Estimates for ideal, clean interfaces

We ran estimated r2SCAN+rVV10 on Fm-3m Th(111) on a P6_3/mmc Ti(10-11) substrate and found that its work of separation per unit area is 2.88 J/m².

When I4/mcm V5Si3(110) on a Pm-3m Cu3Au(111) substrate is calculated with estimated r2SCAN+rVV10, the work of separation per unit area is 3.55 J/m².

When Pm-3m NbIr3(110) on a R-3c LaCuO3(10-14) substrate is calculated with estimated r2SCAN+rVV10, the work of separation per unit area is 4.25 J/m².

We ran estimated r2SCAN+rVV10 on Fd-3m LaRh2(100) on a Pm-3m LuMg(110) substrate and found that its work of separation per unit area is 3.28 J/m².

When Cmcm CaAg(001) on a F-43m CdS(110) substrate is calculated with estimated r2SCAN+rVV10 (remark: this method failed a lab check: work of separation), the work of separation per unit area is 1.56 J/m².

We ran estimated r2SCAN+rVV10 on a Cr(110) coating on zircon-type YPO4(100) (remark: this method failed a lab check: a work of adhesion's change between two substrates) and found that its interface separation energy is 1.18 J/m².

We ran estimated r2SCAN+rVV10 on I-42d MgGeP2(110) on an I4_1/amd HfSiO4(101) substrate and found that its work of separation per unit area is 1.21 J/m².

When I4/mmm ZrAl3(001) on Pnma SrRuO3(010) is calculated with estimated r2SCAN+rVV10, the work of separation per unit area is 4.65 J/m².

When Pnma IrGe(011) on a Fmmm Cs2P3(111) substrate is calculated with estimated r2SCAN+rVV10 (remark: this method failed a lab check: work of separation), the work of separation per unit area is 0.73 J/m².

When Im-3m W(100) on a Cmcm VB(010) substrate is calculated with estimated r2SCAN+rVV10, the work of separation per unit area is 6.08 J/m².

When P6/mmm YCo5(10-10) on an I4_1/amd YSi2(103) substrate is calculated with estimated r2SCAN+rVV10, the work of separation per unit area is 3.67 J/m².

We ran estimated r2SCAN+rVV10 on I4/mmm BaO2(001) on an I-42d ZnCN2(110) substrate and found that its work of separation per unit area is 0.51 J/m².